Machine-learning estimates (not first-principles results)

[ML-DFT-r2SCAN] SrCaMgSi2O7 (P21), at 300 K: heat capacity at constant volume (C_v) = 2.19 MJ/(m³ K)
[ML-r2SCAN+U+rVV10 shifted to the HSE06 gap] FeI3 (R-3): n_c(589 nm) = 3.19
[ML-r2SCAN+rVV10] InGa3(LaO3)4 (C2/c): V/N = 12.7 Å3/atom
[ML-DFT-r2SCAN] LaLu3ScVS6O4 (C2/m): optical birefringence = 0.285